# Machine-learning estimates for possibly hypothetical materials (not simulated directly)

Crystal  Space group  Method  Remark  Result
ScTiTaO6  P42nm  ML-r2SCAN+U  without LO-TO splitting  highest optical phonon frequency at Γ 839 cm-1
Ba₇La₇Ir₈Pd₂  #146  ML-DFT (r2SCAN)  -  shear elastic modulus 16 GPa